Properties predicted by machine learning

ML-r2SCAN with hybrid band edges gives the InGaAs2–a-Ga0.8Nb0.2O1.7 interface (remark: a learned potential made the glass; this method failed a lab check) an electron barrier of 1.48 eV.
ML-r2SCAN with hybrid band edges predicts that the Si–a-Hf0.9Sc0.1O1.67N0.19 interface (remark: a learned potential made the glass; this method failed a lab check) has an electron barrier of 1.35 eV.
ML-r2SCAN with hybrid band edges predicts that amorphous Nb0.7Hf0.3O2.35 on 4H-SiC (remark: a learned potential made the glass; this method failed a lab check) has an electron barrier of -0.09 eV.
ML-r2SCAN with hybrid band edges, after melting in r2SCAN gives the SiGe–a-SiO1.71N0.19 interface (remark: this method failed a lab check) an electron barrier of 3.44 eV.
ML-r2SCAN with hybrid band edges gives the GaN–a-Zr0.6Tm0.4S1.54N0.17 interface (remark: a learned potential made the glass; this method failed a lab check; 4f levels left out) an electron barrier of 0.71 eV.
ML-r2SCAN with hybrid band edges predicts that amorphous Ta0.5Y0.5O1.71N0.19 on 4H-SiC (remark: a learned potential made the glass; this method failed a lab check) has an electron barrier of 0.04 eV.
ML-r2SCAN with hybrid band edges gives the GaN–a-Dy0.6Ca0.4O1.3 interface (remark: a learned potential made the glass; this method failed a lab check; 4f levels left out) an electron barrier of 1.25 eV.
ML-r2SCAN with hybrid band edges predicts that the Si–a-Be0.5Dy0.5O0.76N0.33 interface (remark: a learned potential made the glass; this method failed a lab check; 4f levels left out) has an electron barrier of 1.55 eV.
ML-r2SCAN with hybrid band edges predicts that the 3C-SiC–a-Ga0.8Ti0.2O1.16N0.29 interface (remark: a learned potential made the glass; this method failed a lab check) has an electron barrier of 0.51 eV.
ML-r2SCAN with hybrid band edges predicts that the Si–a-Hf0.7Ga0.3O1.35N0.34 interface (remark: a learned potential made the glass; this method failed a lab check) has an electron barrier of 1.01 eV.
ML-r2SCAN with hybrid band edges gives the 4H-SiC–a-La0.7Tb0.3O1.5 interface (remark: a learned potential made the glass; this method failed a lab check; 4f levels left out) an electron barrier of -0.04 eV.
ML-r2SCAN with hybrid band edges gives amorphous Sr0.7Mg0.3O1 on 4H-SiC (remark: a learned potential made the glass; this method failed a lab check) an electron barrier of -0.37 eV.